Machine-learning estimates.

ML-r2SCAN+rVV10 with HSE06 band edges predicts that a film of Pt(110) on KNbO3(010) (remark: this method failed a lab check) has an n-type SBH of 0.28 eV.